Learned estimates of DFT results for known or invented materials (not calculations):

Formula & Symmetry & Method & Remark & Result \\
\hline
β-(AlxGa1−x)2O3 (x = 0.375)/β-(AlxGa1−x)2O3 (x = 0.75) interface, pseudomorphic on β-AlGaO3(−201) & - & an ML model of a dielectric-dependent hybrid + SOC & this method failed a lab check & valence band offset Ev(β-Al0.75Ga1.25O3) − Ev(β-Al1.5Ga0.5O3) 0.27 eV \\
La8Bi5Sb & I-4 & ML-r2SCAN+rVV10 & - & predicted Eg 0.00 eV \\
MgF2(100) on CaMg2Sb2(10-11) & - & ML-r2SCAN+rVV10 & this method failed a lab check & W_sep 0.48 J m-2 \\
Cu(100)/single-layer WSe2 junction & - & ML-r2SCAN+rVV10 with HSE06 band edges & this method failed a lab check & n-type barrier height 0.71 eV \\
TiB(210) on Ca3PN(110) & - & ML-r2SCAN+rVV10 & this method failed a lab check & W_sep 1.37 J m-2 \\
In1 La3 O6 & P21/c & ML-r2SCAN, quasi-harmonic to first order & - & αV/3 at 300 K (r2SCAN) 8.4 ppm/K \\
Ni2 Sn1 Ti2(301) slab & P4/mbm & ML-r²SCAN & - & work function 4.11 eV \\
Ag1 K2 Sb1 & Cmcm & ML-r2SCAN+rVV10 & - & B0 20.5 GPa \\
YMgSi2 & I41/amd & ML-r²SCAN & - & room-temperature resistivity 24.6 micro-ohm cm \\
P42/mnm TiO2(110) on F-43m InP(100) & - & ML-r2SCAN+rVV10 & this method failed a lab check & W_sep 0.72 J m-2 \\
glassy Si0.47Al0.3W0.23O2.08 & - & ML-r²SCAN & a learned potential made the glass & static dielectric constant ε0 5.49 \\
amorphous SiO2/HfO2 with an oxide layer of 75% Ca and 25% Dy & - & ML-r²SCAN & a learned potential made the glass; this method failed a lab check; the HfO2 is largely crystalline & Vt shift -0.770 V \\